compound, symmetry, case, theory, remark, formation energy with Fermi level in mid gap [eV]
Na2P8RbTa, "P4/nnc, No. 126", "C_Rb, in the growth that favours it most", ML-r2SCAN+rVV10 with HSE06 band edges, further charges may be stable, 3.19
F4MgSr, "Cmc2_1, No. 36", "Cu_Mg, in the growth that favours it most", ML-r2SCAN with HSE06 band edges, further charges may be stable, 0.29